Estimated by a model fitted to DFT

[ML-estimated r2SCAN+rVV10] Cmcm CaTi2O4(001) on Im-3m Fe(100): work of separation per unit area = 2.5 J/m^2